Estimated by a model fitted to DFT

formula & functional & interface separation energy [J m-2] \\
\hline
NbPd$_{3}$(001) on top of titanium monoxide (201) & surrogate r2SCAN+rVV10 & 3.19 \\
NdGa$_{2}$(10-12) on top of scandium monoselenide (100) & surrogate r2SCAN+rVV10 & 1.33 \\